Estimated by a model fitted to DFT

Within ML-predicted r2SCAN+rVV10, CuPd(110) on a B-terminated MoB2(0001) substrate (remark: this method has passed no lab check, and failed one on pairs that react) is found to have a work of separation of 3.58 J/m2.

Within ML-predicted r2SCAN+rVV10, the YAg(111) [Pm-3m]/ThO2(111) [Fm-3m] interface (remark: this method failed a lab check: work of separation) is found to have a work of separation of 1.19 J/m2.

Within ML-predicted r2SCAN+rVV10, the NdB6(111) [Pm-3m]/Bi2Te2Se(0001) [R-3m] interface (remark: this method failed a lab check: work of separation) is found to have a work of separation of 0.39 J/m2.

P21/m MoTe2(001) on P63/m Ti3Se4(10-10) was studied in ML-predicted r2SCAN+rVV10, where its work of separation equals 0.92 J/m2.